Approximate values from a learned model (not simulated directly)

When Nb3MoTe8 [Pm] is calculated with ML-HSE06 hybrid DFT, the estimated VBM–CBM gap is 0.0 eV.

When Ca2ScNbSi2O10 [P-1, #2] is calculated with ML-PBE0, the estimated VBM–CBM gap is 6.1 eV.

We ran ML-HSE06 hybrid DFT on Mg2BiH2S2O11 [C2, #5] and found that its estimated VBM–CBM gap is 4.6 eV.

We ran ML-HSE06 hybrid DFT on Ca3MgN2 [C2/m, #12] and found that its estimated VBM–CBM gap is 0.0 eV.

We ran ML-HSE06 hybrid DFT on TaSe2H [I2_12_12_1, #24] and found that its estimated VBM–CBM gap is 1.9 eV.

We ran ML-HSE06 hybrid DFT on ZnCd16Ga7 [F222, #22] and found that its estimated VBM–CBM gap is 0.0 eV.

When La2GeBrCl [P3m1, #156] is calculated with ML-HSE06 hybrid DFT, the estimated VBM–CBM gap is 0.8 eV.

We ran ML-HSE06 hybrid DFT on Mg4Re4Ag3C4N [C2/c] and found that its estimated VBM–CBM gap is 0.0 eV.

When MgY2O4 [Amm2] is calculated with ML-GW (G₀W₀@r2SCAN), the estimated VBM–CBM gap is 5.5 eV.

When CoOF [P21/c] is calculated with ML-HSE06 hybrid DFT, the estimated VBM–CBM gap is 2.9 eV.

We ran ML-GW (G₀W₀@r2SCAN) on WCrO5 [C2/c, #15] and found that its estimated VBM–CBM gap is 1.1 eV.

We ran ML-HSE06 hybrid DFT on Sc2FeSi [Amm2] and found that its estimated VBM–CBM gap is 0.0 eV.

We ran ML-HSE06 hybrid DFT on Mn3Se2S4 [P3m1, #156] and found that its estimated VBM–CBM gap is 0.0 eV.

When Sr5PbMo4O18 [C2, #5] is calculated with ML-HSE06 hybrid DFT, the estimated VBM–CBM gap is 4.1 eV.

We ran ML-HSE06 hybrid DFT on Y4SiSn4P7Rh20 [C2/m] and found that its estimated VBM–CBM gap is 0.0 eV.

We ran ML-HSE06 hybrid DFT on CuPdCl4 [C2/m, #12] and found that its estimated VBM–CBM gap is 2.2 eV.

We ran ML-HSE06 hybrid DFT on Pu4AlMoF16 [Fm-3m, #225] and found that its estimated VBM–CBM gap is 0.1 eV.

We ran ML-HSE06 hybrid DFT on NaCaTiCl6 [Pbca, #61] and found that its estimated VBM–CBM gap is 2.9 eV.

We ran ML-HSE06 hybrid DFT on Au5Rh2Ga [Fmmm, #69] and found that its estimated VBM–CBM gap is 0.0 eV.

We ran ML-HSE06 hybrid DFT on Ge14H15BrN2O4 [P2_1, #4] and found that its estimated VBM–CBM gap is 2.7 eV.

When Ag2HgSiTe2S2 [P-1, #2] is calculated with ML-GW (G₀W₀@r2SCAN), the estimated VBM–CBM gap is 1.3 eV.

We ran ML-HSE06 hybrid DFT on Li3SrGeO3N [P-1, #2] and found that its estimated VBM–CBM gap is 4.6 eV.

When CsTiAsCl8 [Fmm2, #42] is calculated with ML-HSE06 hybrid DFT, the estimated VBM–CBM gap is 3.2 eV.

We ran ML-HSE06 hybrid DFT on NH4In4IBr4 [P2_1/m, #11] and found that its estimated VBM–CBM gap is 2.0 eV.

When Sc2Ca4ZnSn [Fmmm, #69] is calculated with ML-HSE06 hybrid DFT, the estimated VBM–CBM gap is 0.0 eV.

When TaVTe3 [C2/m, #12] is calculated with ML-HSE06 hybrid DFT, the estimated VBM–CBM gap is 0.0 eV.

We ran ML-HSE06 hybrid DFT on Ba4Sb2Te [I-42d, #122] and found that its estimated VBM–CBM gap is 1.6 eV.

When HgMo3Se6 [Amm2, #38] is calculated with ML-HSE06 hybrid DFT, the estimated VBM–CBM gap is 1.1 eV.

We ran ML-HSE06 hybrid DFT on K2PdF5 [Cmcm, #63] and found that its estimated VBM–CBM gap is 2.5 eV.

When ErIrH6 [R-3m] is calculated with ML-HSE06 hybrid DFT (remark: 4f levels left out), the estimated VBM–CBM gap is 2.8 eV.

When Ba5CrN5 [C2/m, #12] is calculated with ML-HSE06 hybrid DFT, the estimated VBM–CBM gap is 0.0 eV.

We ran ML-HSE06 hybrid DFT on KLa2SbO6 [C2/m, #12] and found that its estimated VBM–CBM gap is 5.1 eV.